Estimates, from a fitted model

Columns: ML-estimated shear wave velocity [mm/μs]; ML-estimated melting point [K]
Dy3ScPd3: 1.58 1340
C2N2S0.3O0.7: 1.67 377
LaCoSb: 2.14 1544
KNdCaTe3: 1.88 1483
TaMn6N2: 3.38 1686
Ni4Sb10.91Sn1.09: 2.31 974
Zr3GeC2: 4.19 2665
VGaO2: 3.67 1851
As0.2P0.8: 2.79 891
YBa2Si2: 2.34 1499
La0.743Ru1.7Co2.3Sb12: 2.61 1219
Mn3Y2Si3O12: 3.77 1708
La4Te3: 1.92 1865
samarium trihydride: 2.91 1346
SrLa3: 1.55 1105
ErAl2Te5 (I4/mmm): 1.79 1243
Sr0.92Cu4Sn1.16Sb10.84: 2.02 852
manganese disilicide: 4.84 1498
FeHfNb: 2.33 1838
Cu0.1Ag0.9InTe2: 1.55 1003